Estimated by a model fitted to DFT

With ML-estimated r2SCAN+rVV10, we obtain for hexagonal ScB₂ (101̄1) on top of tetragonal MgTa₂O₆ (100) (remark: this method failed a lab check: work of separation) a work of separation (WoS) of 1.75 J m⁻².

With ML-estimated r2SCAN+rVV10, we obtain for rhombohedral NaRhO₂ (101̄4) on top of cubic InAs (110) a work of separation (WoS) of 1.18 J m⁻².

Calculations on Pm-3m Ti3InN(110) on Fd-3m LuRh2(110) with ML-estimated r2SCAN+rVV10 yield a work of separation (WoS) of 5.23 J m⁻².

With ML-estimated r2SCAN+rVV10, we obtain for cubic LiI (100) on top of tetragonal Cu₂ZnSiTe₄ (001) a work of separation (WoS) of 0.45 J m⁻².

Calculations on P63/mmc InGaO3(10-12) on R-3m Sr2NI(10-11) with ML-estimated r2SCAN+rVV10 yield a work of separation (WoS) of 0.96 J m⁻².

Calculations on tetragonal CdSiAs₂ (110) on top of cubic CdF₂ (111) with ML-estimated r2SCAN+rVV10 yield a work of separation (WoS) of 0.58 J m⁻².

Calculations on tetragonal Hf₅Te₄ (110) on top of cubic MgIn₂S₄ (100) with ML-estimated r2SCAN+rVV10 (remark: this method failed a lab check: work of separation) yield a work of separation (WoS) of 1 J m⁻².

Calculations on cubic Cr (100) on top of orthorhombic Al₄CO₄ (010) with ML-estimated r2SCAN+rVV10 (remark: this method failed a lab check: work of separation) yield a work of separation (WoS) of 1.06 J m⁻².

With ML-estimated r2SCAN+rVV10, we obtain for I4/mcm Ba3TiS5(001) on P213 FeSi(100) a work of separation (WoS) of 1.02 J m⁻².

Calculations on orthorhombic SrGa₂Te₄ (110) on top of hexagonal WSe₂ (0001) with ML-estimated r2SCAN+rVV10 yield a work of separation (WoS) of 0.21 J m⁻².

Calculations on TiSi₂ (010) [Cmcm] on top of hexagonal Na₃P (101̄0) with ML-estimated r2SCAN+rVV10 (remark: this method failed a lab check: work of separation) yield a work of separation (WoS) of 0.88 J m⁻².

Calculations on Pnma IrSi(010) on P213 CoSi(110) with ML-estimated r2SCAN+rVV10 yield a work of separation (WoS) of 3.16 J m⁻².

With ML-estimated r2SCAN+rVV10, we obtain for tetragonal CdZnTe₂ (100) [zincblende (110)] on top of tetragonal LaCuOSe (100) a work of separation (WoS) of 0.52 J m⁻².

Calculations on cubic NbN (100) on top of rhombohedral NiBr₂ (0001) with ML-estimated r2SCAN+rVV10 (remark: this method failed a lab check: work of separation) yield a work of separation (WoS) of 0.53 J m⁻².

With ML-estimated r2SCAN+rVV10, we obtain for orthorhombic LaRh (010) on top of cubic InP (100) (remark: this method failed a lab check: work of separation) a work of separation (WoS) of 2.83 J m⁻².

Calculations on cubic LuMg (110) on top of tetragonal MoO₂ (100) with ML-estimated r2SCAN+rVV10 yield a work of separation (WoS) of 3.09 J m⁻².

Calculations on cubic ThN (111) on top of orthorhombic CdP₂ (100) with ML-estimated r2SCAN+rVV10 (remark: this method failed a lab check: work of separation) yield a work of separation (WoS) of 1.83 J m⁻².

With ML-estimated r2SCAN+rVV10, we obtain for hexagonal VP (101̄0) on top of trigonal Hf₂N₂S (0001) (remark: this method failed a lab check: work of separation) a work of separation (WoS) of 1.22 J m⁻².

Calculations on hexagonal GaN (112̄0) on top of rhombohedral Sr₃V₂O₈ (011̄2) with ML-estimated r2SCAN+rVV10 yield a work of separation (WoS) of 1.02 J m⁻².

Calculations on Fm-3m ScB12(100) on R-3m CaCN2(01-12) with ML-estimated r2SCAN+rVV10 (remark: this method failed a lab check: work of separation) yield a work of separation (WoS) of 1.14 J m⁻².

Calculations on Fm-3m Co(111) on Fddd Sc2Se3(001) with ML-estimated r2SCAN+rVV10 (remark: this method failed a lab check: work of separation) yield a work of separation (WoS) of 1.44 J m⁻².

With ML-estimated r2SCAN+rVV10, we obtain for orthorhombic Cu₂SnTe₃ (010) on top of cubic Rh (110) a work of separation (WoS) of 2.53 J m⁻².

Calculations on tetragonal SeO₂ (100) on top of rhombohedral TeO₃ (0001) with ML-estimated r2SCAN+rVV10 yield a work of separation (WoS) of 0.82 J m⁻².

With ML-estimated r2SCAN+rVV10, we obtain for P42/nmc HfO2(100) on P4/nmm LiOH(001) a work of separation (WoS) of 0.87 J m⁻².

With ML-estimated r2SCAN+rVV10, we obtain for tetragonal In (001) on top of hexagonal Ti (101̄0) a work of separation (WoS) of 2.95 J m⁻².

Calculations on Ca (001) deposited on LiGaO₂ (100) (β-NaFeO2 type) with ML-estimated r2SCAN+rVV10 (remark: this method failed a lab check: a work of adhesion's change between two substrates) yield an interfacial cleavage energy of 2.37 J m⁻².

Calculations on CuAu (101) deposited on Sr₂TiO₄ (001) (K2NiF4 type) with ML-estimated r2SCAN+rVV10 (remark: this method failed a lab check: a work of adhesion's change between two substrates) yield an interfacial cleavage energy of 0.89 J m⁻².

With ML-estimated r2SCAN+rVV10, we obtain for Mo (110) deposited on WSi₂ (110) (molybdenum disilicide type) (remark: this method has passed no lab check, and failed one on pairs that react) an interfacial cleavage energy of 4.9 J m⁻².

With ML-estimated r2SCAN+rVV10, we obtain for P63/mmc Tc(0001) on Pm-3m MgAu(110) a work of separation (WoS) of 2.91 J m⁻².

With ML-estimated r2SCAN+rVV10, we obtain for orthorhombic CuSe₂ (001) on top of orthorhombic AgCu₂PS₄ (010) (remark: this method failed a lab check: work of separation) a work of separation (WoS) of 0.6 J m⁻².

Calculations on cubic Be₂C (111) on top of orthorhombic Rb₂PtS₂ (013) with ML-estimated r2SCAN+rVV10 yield a work of separation (WoS) of 0.62 J m⁻².

With ML-estimated r2SCAN+rVV10, we obtain for tetragonal TaMoN (001) on top of cubic Be₂C (111) (remark: this method failed a lab check: work of separation) a work of separation (WoS) of 1.07 J m⁻².